Estimated by a model fitted to DFT

{"formula": "monoclinic HfO2", "sg": "P21/c", "case": "interstitial Co next to interstitial Cr", "xc": "ML-DFT-HSE06", "remark": "shallow levels aren't counted", "(+2/+1) charge transition level above the VBM [eV]": 3.37}